ML-r²SCAN predicts that V12Ir2Pd3Pt5 in Pm-3 has an estimated bandgap of 0.00 eV.
ML-r²SCAN gives In3 Na4 Np1 S8 in R-3m, rhombohedral an estimated bandgap of 0.25 eV.